# Approximate values from a learned model for possibly hypothetical materials (not calculations)

| crystal | symmetry | theory | remark | result |
|---|---|---|---|---|
| VP4 deposited on c-BN(001) | - | ML-r²SCAN with HSE06 band edges | this method failed a lab check | Schottky barrier Φp 2.85 eV |
| monoclinic molybdenum diphosphide | No. 12 | ML-r2SCAN | - | resistivity–mean free path product (ρλ) 30.9 ×10⁻¹⁶ Ω m² |
| tetragonal IrCuZn6 | No. 123 | ML-r2SCAN | - | energy width ΔE of the hyperbolic window 0.000 eV |
| tetragonal LaCuSbSe | No. 129 | ML-r2SCAN | - | optical dielectric constant (imaginary part, 633 nm) 8.2 |
| C1b MnPtSb | - | ML-r2SCAN | - | Debye temperature θD from the average phonon frequency 263 K |
| hexagonal Ni6IrSb2 | No. 189 | ML-r2SCAN | - | estimated band gap with SOC 0.00 eV |
| LaPdN4 | Cmcm | ML-r2SCAN | - | reflectance (λ = 650 nm) 45.1 % |
| tetragonal MnRh | No. 141 | ML-r2SCAN | - | highest magnetic moment on any atom 3.76 μ_B |
| NdIr7Si3 | P4/nmm | ML-r2SCAN | 4f moments left out | saturation magnetic polarisation Js 0.020 T |
| pyrochlore Tl2Mn2O7 | - | ML-r²SCAN+U | - | Young modulus 236 GPa |
| monoclinic Mn2SiNi4 | No. 12 | ML-r2SCAN | - | spin polarization of the current 46 % |
| orthorhombic Sc2AlSn | No. 38 | ML-r²SCAN+rVV10 | - | magnetic moment per atom 0.007 μB/atom |